AlGaAs (Al content 31.25%)/InGaP (In content 93.75%), coherently strained to (110)-oriented In0.75Al0.25P | ML-HSE06 + spin-orbit coupling (remark: this method failed a lab check) | VBM of the first layer relative to the second layer 0.28 eV
SiGe (Ge content 93.75%)/SiGe (Ge content 65.625%), coherently strained to (001)-oriented Si | ML-HSE06 + spin-orbit coupling (remark: this method failed a lab check) | VBM of the first layer relative to the second layer 0.30 eV
GeSn (Sn content 12.5%)/Si0.09375Ge0.78125Sn0.125, coherently strained to (110)-oriented Ge | ML-HSE06 + spin-orbit coupling (remark: this method failed a lab check) | VBM of the first layer relative to the second layer 0.09 eV
GaAs/AlGaP (Al content 75%), coherently strained to (001)-oriented GaAs0.75P0.25 | ML-HSE06 + spin-orbit coupling (remark: this method failed a lab check) | VBM of the first layer relative to the second layer 0.88 eV
InAsP (P content 37.5%)/In0.3125Al0.6875As0.25Sb0.75, coherently strained to (001)-oriented Zn0.375Cd0.625Se | ML-HSE06 + spin-orbit coupling (remark: this method failed a lab check) | VBM of the first layer relative to the second layer -0.55 eV
SiGe (Ge content 62.5%)/SiGe (Ge content 71.875%), coherently strained to (001)-oriented Si0.5Ge0.5 | ML-HSE06 + spin-orbit coupling (remark: this method failed a lab check) | VBM of the first layer relative to the second layer -0.10 eV
GaAs0.3125P0.6875/In0.3125Al0.6875As on GaAs0.125P0.875(001) | ML-HSE06 + spin-orbit coupling (remark: this method failed a lab check) | VBM of the first layer relative to the second layer -0.22 eV
GaAsP (P content 75%)/In0.25Ga0.75As0.4375P0.5625, coherently strained to (001)-oriented In0.0625Al0.9375As | ML-HSE06 + spin-orbit coupling (remark: this method failed a lab check) | VBM of the first layer relative to the second layer 0.04 eV